Q: What does ML-r²SCAN+rVV10 give for the Cu3Au(111)/NiGe(111) (MnP structure) interface (remark: this method failed a lab check)?
A: The ideal work of separation is 2.5 J m⁻².

Task: estimate the ML-r²SCAN+rVV10 result for BaPt3Bi3 [No. 176].
Answer: ħω_p 2.9 eV